{"compound": "Fm-3m Cu(111) on R-3m SrCN2(01-12)", "method": "ML-r2SCAN+rVV10 with HSE06 band edges", "remark": "this method failed a lab check", "electron barrier [eV]": 2.1}
{"compound": "SrAg5 (11-21)/hexagonal MoS2 (0001) contact", "method": "ML-r2SCAN+rVV10 with HSE06 band edges", "remark": "this method failed a lab check", "electron barrier [eV]": 0.4}